Surrogate-model predictions

crystal, space group, system, method, remark, result
SiC, P63mc, "O on the Si site paired with a Si vacancy, q = +1, 4H", ML-estimated r2SCAN, -, kinetic barrier to long-range diffusion 7.23 eV
monoclinic HfO2, -, S_O-Na_i pair, ML-estimated HSE06, shallow levels aren't counted, 0/-1 level relative to the VBM 5.34 eV